{"formula": "Sr7W4O19", "sg": "C2/m", "xc": "ML-r2SCANh", "electronic part of the relative permittivity (ε_el)": 4.06}
{"formula": "FeVCrO7", "sg": "P-1", "xc": "ML-r2SCAN+U+rVV10, with HSE06's ε∞", "static relative permittivity": 11.1}
{"formula": "NbNi9Ga2", "sg": "P4/mmm", "xc": "ML-r2SCAN meta-GGA", "electron-phonon resistivity at 300 K [μΩ·cm]": 31.2}
{"formula": "Rb3Pt2O4", "sg": "Cmcm", "xc": "ML-r2SCAN meta-GGA", "ΔE_f [eV atom⁻¹]": -1.13}
{"formula": "Cd(0001) contact to single-layer SnSe2", "xc": "ML-r2SCAN+rVV10 with HSE06 band edges", "remark": "this method failed a lab check", "n-SBH [eV]": 0.02}
{"formula": "CdMnHf2O7", "sg": "P2_1", "case": "Hf_Cd + Cd_Hf antisite pair, charge: 0", "xc": "ML-r2SCAN meta-GGA", "energy required to interchange two atoms on nearby lattice sites [eV]": 0.72}
{"formula": "Tm3In5O12", "sg": "Pmna", "case": "substitutional zirconium on the thulium site (Zr_Tm)", "xc": "ML-DD-RSH-CAM", "remark": "further charges may be stable; 4f levels left out", "(+/0) charge transition level above the VBM [eV]": 4.51}
{"formula": "Au(111) contact to single-layer SnSe", "xc": "ML-r2SCAN+rVV10 with HSE06 band edges", "remark": "this method failed a lab check", "n-SBH [eV]": 1.02}
{"formula": "Y4Pd2Ru5", "sg": "P2/m", "xc": "ML-r2SCAN meta-GGA", "estimated bandgap energy [eV]": 0.00}
{"formula": "Zr7N8", "sg": "P-43m", "xc": "ML-DFT (PBEsol)", "G-modulus [GPa]": 142}
{"formula": "monolayer SnS on Y(10-10)", "xc": "ML-r2SCAN+rVV10", "unrelaxed W_sep [J/m2]": 4.47}
{"formula": "Mg3BaGa8O16", "sg": "P-4m2", "case": "(110) face", "xc": "ML-r2SCAN meta-GGA", "valence band maximum below the vacuum level [eV]": 5.79}
{"formula": "Si2N2O(110)/MgAl2O4(111)", "xc": "ML-r2SCAN+rVV10", "remark": "this method failed a lab check", "interface separation energy [J/m2]": 3.07}
{"formula": "As(01-12) contact to single-layer SnS", "xc": "ML-r2SCAN+rVV10 with HSE06 band edges", "remark": "this method failed a lab check", "n-SBH [eV]": 1.25}
{"formula": "Pb2(BO3)Br", "sg": "P321", "case": "substitutional beryllium on the boron site (Be_B)", "xc": "ML-r2SCAN with HSE06 band edges", "remark": "further charges may be stable", "(0/-) charge transition level above the VBM [eV]": 0.74}
{"formula": "TiAs2Te6", "sg": "C2/m", "case": "neutral titanium vacancy (V_Ti), titanium chemical potential at its upper limit", "xc": "ML-r2SCAN+rVV10", "formation energy E_f [eV]": 4.16}
{"formula": "In2Po2O7", "sg": "Fd-3m", "case": "(111) face", "xc": "an ML model of the study of adsorption in HSE06+D4 (starting from r2SCAN's structures)", "energy of adsorption of hydrogen from D4-corrected HSE06 [eV]": -1.04}
{"formula": "C7H16F3NO3S", "sg": "P-1", "case": "(101) face, from the bulk band edges", "xc": "ML-r2SCAN meta-GGA", "valence band maximum below the vacuum level [eV]": 6.67}
{"formula": "a-AlO0.33N0.78 deposited on single-layer WSe2", "xc": "ML-r2SCAN with hybrid band edges", "remark": "a learned potential made the glass; this method failed a lab check", "conduction band discontinuity (Al1O0.33N0.78 minus WSe2) [eV]": 0.95}
{"formula": "Tl4Ga2O9", "sg": "C2/m", "case": "(100) face", "xc": "ML-r2SCAN meta-GGA", "specific surface energy [J/m2]": 0.72}
{"formula": "Ni7GaSi2", "sg": "I4/mmm", "xc": "ML-DFT (PBEsol)", "G-modulus [GPa]": 80}
{"formula": "strontium orthosilicate", "sg": "P2_1/c", "case": "oxygen self-interstitial (O_i)", "xc": "ML-r2SCAN with HSE06 band edges", "remark": "further charges may be stable", "(+/0) charge transition level above the VBM [eV]": 0.98}
{"formula": "Tl2Hg7Se7S", "sg": "I4/mmm", "case": "substitutional fluorine on the selenium site (F_Se)", "xc": "ML-r2SCAN with HSE06 band edges", "remark": "further charges may be stable", "(+/0) charge transition level above the VBM [eV]": 0.95}
{"formula": "Ba5SrTe6", "sg": "C2/m", "case": "(40-1) surface", "xc": "ML-r2SCAN+rVV10", "valence band maximum below the vacuum level [eV]": 4.55}